Estimates from a network trained on simulations for possibly hypothetical materials (not calculations):

With ML-DFT (r2SCAN), we obtain for Ru3Ge2Si (space group P1) a resistivity times mean free path of 49.0 ×10⁻¹⁶ Ω m².
Calculations on W8Nb (space group I4/mmm) with ML-DFT (r2SCAN) yield a resistivity times mean free path of 10.1 ×10⁻¹⁶ Ω m².
With ML-DFT (r2SCAN), we obtain for rhombohedral Ti$_2$Rh$_5$Sb (titanium rhodium antimonide) (space group R3m) a resistivity times mean free path of 110 ×10⁻¹⁶ Ω m².
With ML-DFT (r2SCAN), we obtain for orthorhombic FPtSc (space group Pnma) a resistivity times mean free path of 44.7 ×10⁻¹⁶ Ω m².
Calculations on tetragonal Sc$_2$NbRu$_5$B$_2$ (scandium niobium ruthenium boride) (space group P4/mbm) with ML-DFT (r2SCAN) yield a resistivity times mean free path of 13.2 ×10⁻¹⁶ Ω m².
With ML-DFT (r2SCAN), we obtain for hexagonal SrSc$_3$Mg$_2$ intermetallic (space group P$\bar{6}$m2) a resistivity times mean free path of 26.4 ×10⁻¹⁶ Ω m².
Calculations on triclinic Mg$_5$Sn$_6$ intermetallic (space group P$\bar{1}$) with ML-DFT (r2SCAN) yield a resistivity times mean free path of 13.6 ×10⁻¹⁶ Ω m².
With ML-DFT (r2SCAN), we obtain for VAu3Ca (space group P-1) a resistivity times mean free path of 28.3 ×10⁻¹⁶ Ω m².
Calculations on Ga6PdAs2 (space group P-62m) with ML-DFT (r2SCAN) yield a resistivity times mean free path of 14.8 ×10⁻¹⁶ Ω m².
Calculations on orthorhombic Nb$_5$Ga$_2$N (niobium gallium nitride) (space group Amm2) with ML-DFT (r2SCAN) yield a resistivity times mean free path of 23.4 ×10⁻¹⁶ Ω m².
With ML-DFT (r2SCAN), we obtain for Sc2MgNbN4 (space group P2/m) a resistivity times mean free path of 17.3 ×10⁻¹⁶ Ω m².
Calculations on tetragonal Ti$_4$Co$_2$Ir$_5$Rh intermetallic (space group I4mm) with ML-DFT (r2SCAN) yield a resistivity times mean free path of 21.6 ×10⁻¹⁶ Ω m².
With ML-DFT (r2SCAN), we obtain for rhombohedral RhTa$_8$C$_4$S$_8$ (space group R$\bar{3}$m) a resistivity times mean free path of 26.5 ×10⁻¹⁶ Ω m².
Calculations on ZrPd8Zn2 (space group Pma2) with ML-DFT (r2SCAN) yield a resistivity times mean free path of 20.3 ×10⁻¹⁶ Ω m².
With ML-DFT (r2SCAN), we obtain for O3Co3Sn2 (space group P21) a resistivity times mean free path of 65 ×10⁻¹⁶ Ω m².
Calculations on HfTiN (space group P4/nmm) with ML-DFT (r2SCAN) yield a resistivity times mean free path of 11.2 ×10⁻¹⁶ Ω m².
Calculations on orthorhombic YPd intermetallic (space group Cmcm) with ML-DFT (r2SCAN) yield a resistivity times mean free path of 13.0 ×10⁻¹⁶ Ω m².
Calculations on tetragonal CaTiFeIr$_2$ intermetallic (space group I$\bar{4}$m2) with ML-DFT (r2SCAN) yield a resistivity times mean free path of 19.4 ×10⁻¹⁶ Ω m².
Calculations on orthorhombic La$_4$C$_2$Al (space group Cmcm) with ML-DFT (r2SCAN) yield a resistivity times mean free path of 31.5 ×10⁻¹⁶ Ω m².
Calculations on monoclinic Zn$_2$TePtRh$_2$Au$_2$ (space group Cm) with ML-DFT (r2SCAN) yield a resistivity times mean free path of 16.4 ×10⁻¹⁶ Ω m².
With ML-DFT (r2SCAN), we obtain for orthorhombic La$_4$Ga$_2$In intermetallic (space group Pbam) a resistivity times mean free path of 33.4 ×10⁻¹⁶ Ω m².
Calculations on tetragonal Zr$_2$IrAs$_2$ (zirconium iridium arsenide) (space group P4/mbm) with ML-DFT (r2SCAN) yield a resistivity times mean free path of 20.1 ×10⁻¹⁶ Ω m².
Calculations on tetragonal Bi$_5$PtCu$_2$ intermetallic (space group I4/mcm) with ML-DFT (r2SCAN) yield a resistivity times mean free path of 17.6 ×10⁻¹⁶ Ω m².
With ML-r²SCAN+rVV10, we obtain for monoclinic Ca$_3$LaAl$_2$Te$_6$ (calcium lanthanum aluminum telluride) (space group C2/m) a resistivity times mean free path of 54.5 ×10⁻¹⁶ Ω m².
Calculations on Er4TiAlSi6Ir7 (space group Pmmm) with ML-DFT (r2SCAN) yield a resistivity times mean free path of 22.8 ×10⁻¹⁶ Ω m².
With ML-DFT (r2SCAN), we obtain for monoclinic Ca$_3$Co$_4$Si$_{16}$ (calcium cobalt silicide) (space group C2/m) a resistivity times mean free path of 30.0 ×10⁻¹⁶ Ω m².
With ML-DFT (r2SCAN), we obtain for Hf6GeAs2 (space group P-62m) a resistivity times mean free path of 43.6 ×10⁻¹⁶ Ω m².
Calculations on rhombohedral Sr$_2$Mg$_2$AlGa$_3$Fe$_2$ (space group R$\bar{3}$m) with ML-DFT (r2SCAN) yield a resistivity times mean free path of 49.9 ×10⁻¹⁶ Ω m².
With ML-DFT (r2SCAN), we obtain for orthorhombic AcHf$_2$Pt$_3$ intermetallic (space group Imma) a resistivity times mean free path of 20.2 ×10⁻¹⁶ Ω m².
Calculations on F3NiPdCuAl3 (space group P-6) with ML-DFT (r2SCAN) yield a resistivity times mean free path of 22.0 ×10⁻¹⁶ Ω m².
With ML-DFT (r2SCAN), we obtain for tetragonal ScRh$_4$PdP$_2$ (scandium rhodium palladium phosphide) (space group P4/mmm) a resistivity times mean free path of 15.7 ×10⁻¹⁶ Ω m².
With ML-DFT (r2SCAN), we obtain for Ca4LaHfNbN6 (space group P422) a resistivity times mean free path of 35.7 ×10⁻¹⁶ Ω m².